Surrogate-model predictions

Q: What does surrogate r²SCAN+rVV10 give for a WB(001)/Y6WO12(01-12) junction (remark: this method failed a lab check: work of separation)?
A: The work per unit area to separate the interface into two free surfaces is 1.32 J/m^2.